Estimates, from a fitted model

Each compound, then its ML-estimated atomic volume [Å³ per atom]
GeF0.12H3.88: 12.70
FeCoO2: 10.51
SrGaPt: 22.6
CsCuBi<sub>2</sub>Te<sub>4</sub>: 34.5
rhombohedral Ni<sub>3</sub>(CrSe)<sub>2</sub> (R-3m, no. 166): 14.12
Cs<sub>7</sub>Sr<sub>4</sub>N<sub>45</sub>: 17.98
SrLuMn2O5: 12.24
CaVCrP<sub>2</sub>O<sub>9</sub>: 11.81
Lu<sub>4</sub>Ni<sub>5</sub>Ge<sub>6</sub>: 16.28
Fe<sub>3</sub>H<sub>12</sub>CN<sub>4</sub>O: 8.84
Na<sub>2</sub>MnFeP<sub>6</sub>C<sub>6</sub>: 17.86
GaGeP3: 19.42
K<sub>3</sub>YbCr<sub>3</sub>O<sub>12</sub>: 16.69
Nd<sub>4</sub>Tm<sub>3</sub>Sn<sub>4</sub>H<sub>3</sub>O<sub>17</sub>: 13.84
O<sub>2</sub>Br: 16.92
Na2ZnI4: 38.2
Sr3Ga2(OH)12: 9.83
CsZrAgSe<sub>3</sub>: 27.9
Ta<sub>0.94</sub>Cr<sub>0.06</sub>Co<sub>3</sub>: 12.15
CsRbMo3O10 (P-1): 17.10
orthorhombic Sm<sub>2</sub>GeAl<sub>2</sub>O<sub>8</sub> (Pbcn, no. 60): 11.81
monoclinic BaNaH<sub>3</sub>C<sub>5</sub>N<sub>8</sub>O<sub>2</sub> (C2/c, no. 15): 11.88
Be<sub>2</sub>PdO<sub>4</sub>: 9.06
SrNi<sub>2</sub>As<sub>4</sub>O<sub>13</sub>: 12.36